Estimated by a model fitted to DFT

Within ML-HSE06, Be occupying one Hf site and interstitial Li on neighbouring sites in monoclinic HfO2 (P21/c) (remark: shallow levels aren't counted) is found to have a +2/+1 charge-state transition energy above the VBM of 0.4 eV.
Interstitial N atoms carrying total charge +1 in Al2O3 (R-3c) (corundum) was studied in ML-estimated r2SCAN, where its diffusion barrier equals 2.71 eV.